Approximate values from a learned model for materials that may not exist (not simulated directly).

| Compound | Space group | Theory | Static index of refraction (electronic only) |
|---|---|---|---|
| Na$_2$HSeSO$_5$F$_3$ | No. 14 | ML-r²SCAN shifted to the HSE06 gap | 1.539 |
| FeCrF$_5$ | No. 2 | ML-r²SCAN+U+rVV10 shifted to the HSE06 gap | 1.574 |
| SrAg(CrO$_4$)$_2$ | No. 2 | ML-r²SCAN shifted to the HSE06 gap | 2.34 |
| Ga$_2$VO$_4$ | No. 91 | ML-r²SCAN+U shifted to the HSE06 gap | 2.09 |
| LaAlO$_3$ | No. 62 | ML-r²SCAN+U shifted to the HSE06 gap | 2.01 |
| Sr$_2$LaF$_7$ | No. 156 | ML-r²SCAN shifted to the HSE06 gap | 1.522 |
| YScTiO$_5$ | No. 55 | ML-r²SCAN shifted to the HSE06 gap | 2.04 |
| Ba$_4$Sn$_3$SiN$_8$ | No. 156 | ML-r²SCAN shifted to the HSE06 gap | 2.41 |
| C$_{16}$H$_{17}$VO$_5$ | No. 2 | ML-r²SCAN+rVV10 shifted to the HSE06 gap | 1.83 |
| Na$_2$Eu(CO$_3$)$_2$ | No. 166 | ML-r²SCAN shifted to the HSE06 gap | 1.63 |
| YScTe$_2$SeS | No. 2 | ML-r²SCAN shifted to the HSE06 gap | 3.29 |
| Co$_{11}$O$_{14}$ | No. 2 | ML-r²SCAN+U shifted to the HSE06 gap | 2.45 |
| Y$_3$PaIn$_4$B$_2$O$_{16}$ | No. 15 | ML-r²SCAN shifted to the HSE06 gap | 1.94 |
| ZnNi(SO$_4$)$_2$ | No. 2 | ML-r²SCAN shifted to the HSE06 gap | 1.71 |
| Ac$_3$Al$_2$GaW$_2$SeO$_{18}$ | No. 7 | ML-r²SCAN shifted to the HSE06 gap | 2.00 |
| BaCaZr$_2$Se$_7$ | No. 12 | ML-r²SCAN+rVV10 shifted to the HSE06 gap | 2.73 |